formula, space group, case, functional, remark, transition level above valence band (+1/0) [eV]
CaGeO3 (calcium metagermanate), "P-31m, trigonal", V(O), ML-r2SCAN with HSE06 band edges, further charges may be stable, 3.2
CaAl2O(BO3)2, "R-3c, rhombohedral", Y(Ca), ML-r2SCAN with HSE06 band edges, further charges may be stable, 5.9
RbDyS2, "R-3m, rhombohedral", Eu(Dy), ML-r2SCAN+rVV10 with HSE06 band edges, further charges may be stable; 4f levels left out, 0.3
CaSc2S4, "Pnma, orthorhombic", Cr(Sc), ML-r2SCAN with HSE06 band edges, further charges may be stable, 0.4
MnZnSe2, "Cm, monoclinic", Zn(Se), ML-r2SCAN+rVV10 with HSE06 band edges, further charges may be stable, 1.3
Ba3Zn2Sc2P2O5, "Imm2, orthorhombic", V(Sc), ML-r2SCAN with HSE06 band edges, further charges may be stable, 0.3
SiS2 (silicon disulfide), "I-42d, tetragonal", P(Si), ML-r2SCAN with HSE06 band edges, further charges may be stable, 2.7
LaTa6Al4V2O26, "P-1, triclinic", Cu(V), ML-HSE06, further charges may be stable, 0.2
Pd(NO3)2 (palladium(II) nitrate), "P2_1/c, monoclinic", Ga(Pd), ML-r2SCAN+rVV10 with HSE06 band edges, further charges may be stable, 1.7
BaCuF4, I41/a, S on F's site, ML-r2SCAN with HSE06 band edges, further charges may be stable, 2.3
Cu2WS4, I-42m, Cl on S's site, ML-DD-RSH-CAM, further charges may be stable, 1.4
LiVO3 (lithium metavanadate), "P-1, triclinic", Li(V), ML-r2SCAN with HSE06 band edges, further charges may be stable, 1.9